Estimated by a model fitted to DFT

| Formula | Space group | System | Method | Remark | Result |
|---|---|---|---|---|---|
| SiGe, ordered as zinc blende (the real alloy is random) | - | B_Si-F_Si complex | ML-predicted HSE06 | - | fixed-charge binding energy (q = -1) 0.21 eV |
| wurtzite GaN | - | substitutional In on the Ga site as a nearest neighbour of Cu at a site normally held by Ga | ML-predicted HSE06 | - | binding energy (positive if they attract) (Fermi level at the valence band's top) 0.04 eV |
| bixbyite In2O3 | - | Ca on In's site next to P on In's site | ML-HSE06 | - | binding energy (positive if they attract) (Ca_In(0) + P_In(+2) → Ca_In–P_In(+2)) 0.91 eV |
| quartz-type GeO2 | - | C on O's site next to Cl on O's site | surrogate HSE06 | - | complex binding energy for total charge +4 -1.05 eV |
| α-quartz SiO2 | P3221 | complex of substitutional Ag on the Si sublattice and Y substituting for Si | ML-HSE06 | - | energy gain upon Ag_Si(-2) + Y_Si(-1) → Ag_Si–Y_Si(-3) -0.71 eV |
| θ-Al2O3 | - | C in place of one Al atom next to a Si atom occupying an O site | surrogate HSE06 | shallow levels aren't counted | ε(+5/+3) referenced to the valence band edge 1.25 eV |
| fluorite CaF2 | - | Cl_F-V_Ca complex | ML-estimated HSE06 | shallow levels aren't counted | ε(+2/+1) referenced to the valence band edge 0.82 eV |
| monoclinic ZrO2 | P21/c | nearest-neighbour pair of the Zr vacancy and the Zr vacancy | ML-HSE06 | shallow levels aren't counted | -2/-3 level, VBM-referenced 2.15 eV |